# Properties predicted by machine learning for real and hypothetical materials

ML-DFT-r2SCAN run on largely disordered PtY on amorphous Al2O3 with 4.5 O/nm² between them (remark: a learned potential made the glass) finished: ideal work of separation with unrelaxed surfaces = 3.3 J m-2
ML-DFT-r2SCAN run on crystalline TaAuC₂/a-ZrO₂, with 7 interfacial O atoms per nm² (remark: a learned potential made the glass) finished: ideal work of separation with unrelaxed surfaces = 2.8 J m-2
ML-DFT-r2SCAN run on CuHf/a-Al₂O₃ (remark: a learned potential made the glass) finished: ideal work of separation with unrelaxed surfaces = 2.9 J m-2
ML-DFT-r2SCAN run on Mo₃Sn/a-Al₂O₃, with 7 interfacial O atoms per nm² (remark: a learned potential made the glass) finished: ideal work of separation with unrelaxed surfaces = 1.8 J m-2
ML-DFT-r2SCAN run on Al3Mo on amorphous HfSiO4 with 7 O/nm² between them (remark: a learned potential made the glass) finished: ideal work of separation with unrelaxed surfaces = 1.7 J m-2
ML-DFT-r2SCAN run on crystalline HfIrC₂/a-ZrO₂ (remark: a learned potential made the glass) finished: ideal work of separation with unrelaxed surfaces = 2.3 J m-2
ML-DFT-r2SCAN run on crystalline Ti₃HfC₄/a-Al₂O₃ (remark: a learned potential made the glass) finished: ideal work of separation with unrelaxed surfaces = 1.4 J m-2
ML-DFT-r2SCAN run on crystalline AlHf on amorphous Al2O3 (remark: a learned potential made the glass) finished: ideal work of separation with unrelaxed surfaces = 2.9 J m-2
ML-DFT-r2SCAN run on crystalline Ti₃BeN₄/a-HfO₂, with 2 interfacial O atoms per nm² (remark: a learned potential made the glass) finished: ideal work of separation with unrelaxed surfaces = 3.6 J m-2
ML-DFT-r2SCAN run on Re/a-SiO₂ (remark: a learned potential made the glass) finished: ideal work of separation with unrelaxed surfaces = 1.3 J m-2
ML-DFT-r2SCAN run on PbPt on amorphous ZrO2 (remark: a learned potential made the glass) finished: ideal work of separation with unrelaxed surfaces = 0.3 J m-2
ML-DFT-r2SCAN run on ScTa/a-SiO₂ (remark: a learned potential made the glass) finished: ideal work of separation with unrelaxed surfaces = 3.4 J m-2
ML-DFT-r2SCAN run on largely disordered Sr₃Al/a-HfSiO₄ (remark: a learned potential made the glass) finished: ideal work of separation with unrelaxed surfaces = 2.9 J m-2
ML-DFT-r2SCAN run on crystalline NbTaN2 on amorphous SiO2 (remark: a learned potential made the glass) finished: ideal work of separation with unrelaxed surfaces = 0.5 J m-2
ML-DFT-r2SCAN run on crystalline Zr₃ScN₄/a-ZrO₂ (remark: a learned potential made the glass) finished: ideal work of separation with unrelaxed surfaces = 2.5 J m-2
ML-DFT-r2SCAN run on crystalline NbTaC2 on amorphous HfSiO4 with 4.5 O/nm² between them (remark: a learned potential made the glass) finished: ideal work of separation with unrelaxed surfaces = 1.7 J m-2
ML-DFT-r2SCAN run on crystalline TiW on amorphous ZrO2 with 4.5 O/nm² between them (remark: a learned potential made the glass) finished: ideal work of separation with unrelaxed surfaces = 4.0 J m-2
ML-DFT-r2SCAN run on MoW on amorphous Al2O3 (remark: a learned potential made the glass) finished: ideal work of separation with unrelaxed surfaces = 2.3 J m-2
ML-DFT-r2SCAN run on crystalline V₃HfN₄/a-ZrO₂ (remark: a learned potential made the glass) finished: ideal work of separation with unrelaxed surfaces = 2.2 J m-2
ML-DFT-r2SCAN run on Zr₃Ag/a-HfO₂ (remark: a learned potential made the glass) finished: ideal work of separation with unrelaxed surfaces = 3.1 J m-2
ML-DFT-r2SCAN run on crystalline W₃HfN₄/a-ZrO₂, with 2 interfacial O atoms per nm² (remark: a learned potential made the glass) finished: ideal work of separation with unrelaxed surfaces = 3.9 J m-2
ML-DFT-r2SCAN run on crystalline W₃Lu/a-HfO₂, with 4.5 interfacial O atoms per nm² (remark: a learned potential made the glass) finished: ideal work of separation with unrelaxed surfaces = 3.8 J m-2
ML-DFT-r2SCAN run on Lu3Ti on amorphous ZrO2 with 4.5 O/nm² between them (remark: a learned potential made the glass) finished: ideal work of separation with unrelaxed surfaces = 4.7 J m-2
ML-DFT-r2SCAN run on GaLa on amorphous ZrO2 (remark: a learned potential made the glass) finished: ideal work of separation with unrelaxed surfaces = 3.2 J m-2